- ScV₄Si₅Ag₂Rh₂ (C2): ML-r²SCAN ρ 6.4 g cm⁻³
- Mg₃Ni₄Ir₁₂Pd₅ (Imm2): ML-r²SCAN magnetic moment per atom 0.00 Bohr magnetons per atom
- Sr₂Al₂Ge₂O (I4/mmm): ML-r²SCAN elastic stiffness constant C66 78 GPa
- ZnIn₂Se₄(001) (I4̄) covered by CaSe(100) (Fm3̄m), fit 2: ML-r²SCAN+rVV10 shortest nearest-neighbor distance across the interface 2.7 Å
- Ti₃SbPb₃S₉ (R3̄m): ML-r²SCAN+rVV10 ε_2^inter(1.5 eV) 9
- vanadyl phosphate (Ama2), T = 300 K: ML-r²SCAN 50% thermal conductivity accumulation frequency 78 cm-1
- Hf2InAl6 (P6/mmm): ML-r²SCAN ω_p,min 3.8 eV
- C₄H₉Br₃Sc (P2₁/m): ML-r²SCAN band gap E_g neglecting spin-orbit coupling (r2SCAN) 3.5 eV
- ScCuRuIn (P6̄m2): ML-r²SCAN Debye temperature θ_D 294 K
- Cs₃RbPd₆S₈ (Fmmm): ML-r²SCAN and r²SCAN+rVV10 highest infrared-active longitudinal optical mode frequency 349 cm-1
- BaGaAlS₄ (P4/nbm): ML-r²SCAN mass-specific isochoric heat capacity at 298 K 0.43 J/(g K)
- Na2AcNpS6 (P21/c): ML-r²SCAN band gap E_g neglecting spin-orbit coupling (r2SCAN) 0.7 eV